ML-hybrid DFT (HSE06) predicts that ZrPbSr₂O₆ (R3̄, rhombohedral) has a predicted energy gap of 3.9 eV.